Surrogate-model predictions for possibly hypothetical materials (not first-principles results).

Li2CdO2 (P42/nmc), (100) surface by ML-r2SCAN+rVV10 => γ_surf 1.00 J/m²
monoclinic MgNp2Rb2Se6 (C2/m, no. 12), (131)-oriented surface by ML-r2SCAN+rVV10 => γ_surf 0.42 J/m²
orthorhombic FeNi2 (Cmcm, no. 63), (310)-oriented surface by ML-r2SCAN => γ_surf 2.35 J/m²
tetragonal MnNiRh2 (I-4m2, no. 119), (101)-oriented surface by ML-r2SCAN => γ_surf 2.34 J/m²
tetragonal Mg3Si (P4_2/n, no. 86), (001)-oriented surface by ML-PBEsol => γ_surf 0.79 J/m²
trigonal Br6LiNaU (P-31c, no. 163), (11-20)-oriented surface by ML-r2SCAN => γ_surf 0.15 J/m²
KCuHfTe3 (P21/m), (10-1) surface by ML-r2SCAN+rVV10 => γ_surf 0.35 J/m²
orthorhombic CaF3K (Amm2, no. 38), (001)-oriented surface by ML-r2SCAN+rVV10 => γ_surf 0.55 J/m²
monoclinic Ca5N6Ti2 (C2/m, no. 12), (20-1)-oriented surface by ML-r2SCAN => γ_surf 1.00 J/m²
Mg4TeSe2S (I-42m), (102) surface by ML-r2SCAN => γ_surf 0.52 J/m²
orthorhombic Mg4PdY (Cmcm, no. 63), (130)-oriented surface by ML-r2SCAN+rVV10 => γ_surf 1.07 J/m²
orthorhombic Fe6Ga2InY3 (Pmma, no. 51), (010)-oriented surface by ML-r2SCAN => γ_surf 1.44 J/m²
monoclinic Ag2Ca4O5 (C2/m, no. 12), (10-1)-oriented surface by ML-r2SCAN => γ_surf 0.66 J/m²
monoclinic In2OY4 (P2_1/m, no. 11), (001)-oriented surface by ML-r2SCAN+rVV10 => γ_surf 1.10 J/m²
ScZr2Cu (P4/mmm), (001) surface by ML-r2SCAN+rVV10 => γ_surf 1.65 J/m²
monoclinic MoO3 (P2, no. 3), (110)-oriented surface by ML-r2SCAN => γ_surf 0.42 J/m²
monoclinic CdIn4O14Pb3 (C2, no. 5), (110)-oriented surface by ML-r2SCAN => γ_surf 0.95 J/m²
monoclinic CuHf4Si4 (C2/m, no. 12), (112)-oriented surface by ML-r2SCAN => γ_surf 1.89 J/m²
Sc2Hf3Ir3Pt2Sn2Sb3 (Imm2), (010) surface by ML-r2SCAN => γ_surf 1.70 J/m²
monoclinic FeIr4Ru3 (C2/m, no. 12), (001)-oriented surface by ML-r2SCAN => γ_surf 2.71 J/m²
monoclinic As2Ge2O7 (P2_1/c, no. 14), (100)-oriented surface by ML-r2SCAN => γ_surf 0.15 J/m²
hexagonal MgSiZn (P-62m, no. 189), (0001)-oriented surface by ML-r2SCAN+rVV10 => γ_surf 0.98 J/m²
trigonal ordered Cs0.5Na1.5Cd3Te4 (P-3m1, no. 164), (0001)-oriented surface by ML-r2SCAN+rVV10 => γ_surf 0.31 J/m²
SrTe2O5 (P21/c), (011) surface by ML-r2SCAN => γ_surf 0.36 J/m²
Ti2AgSb4 (P-4m2), (001) surface by ML-r2SCAN => γ_surf 0.62 J/m²
monoclinic CaCoS6ScSr (P2_1, no. 4), (001)-oriented surface by ML-r2SCAN => γ_surf 0.46 J/m²
cubic Ba2CuPd2 (I-43d, no. 220), (110)-oriented surface by ML-r2SCAN => γ_surf 0.53 J/m²
Na2V3Ni4Ag2PO16 (P2221), (120) surface by ML-r2SCAN => γ_surf 0.85 J/m²
hexagonal FrLa2 (P6_3/mmc, no. 194), (20-23)-oriented surface by ML-r2SCAN+rVV10 => γ_surf 0.51 J/m²
monoclinic BaCrLa4O13PbSb (P2_1, no. 4), (001)-oriented surface by ML-r2SCAN => γ_surf 0.96 J/m²
tetragonal Bi2LaSn2 (I4/mmm, no. 139), (112)-oriented surface by ML-r2SCAN+rVV10 => γ_surf 0.49 J/m²
monoclinic F8SrY2 (C2/m, no. 12), (71-2)-oriented surface by ML-r2SCAN => γ_surf 0.58 J/m²